Machine-learning estimates for possibly hypothetical materials (not simulated directly):

According to ML-DFT (r2SCAN), SnAg2La8 (C2/m, monoclinic) has an imaginary part of the interband dielectric function at 1.5 eV of 31. According to ML-DFT (r2SCAN), Ba2Sc6Ag2As5Au7 (I4/m) has an imaginary part of the interband dielectric function at 1.5 eV of 16. According to ML-DFT (r2SCAN), SrLa11 (P6/mmm) has an imaginary part of the interband dielectric function at 1.5 eV of 32. At the ML-DFT (r2SCAN) level, Ga4RhLa (Pmma, orthorhombic) shows an imaginary part of the interband dielectric function at 1.5 eV of 38. According to ML-DFT (r2SCAN), Bi2PtTi4 (I4/mcm, tetragonal) has an imaginary part of the interband dielectric function at 1.5 eV of 25. According to ML-DFT (r2SCAN), Hf3Ta2Ga5Ir5Pd5 (I-4m2) has an imaginary part of the interband dielectric function at 1.5 eV of 23. At the ML-DFT (r2SCAN) level, Pt2Co5Fe6Al3Ca2 (C2/m, monoclinic) shows an imaginary part of the interband dielectric function at 1.5 eV of 25. At the ML-DFT (r2SCAN) level, RhFe2MgC (P4/mmm, tetragonal) shows an imaginary part of the interband dielectric function at 1.5 eV of 21.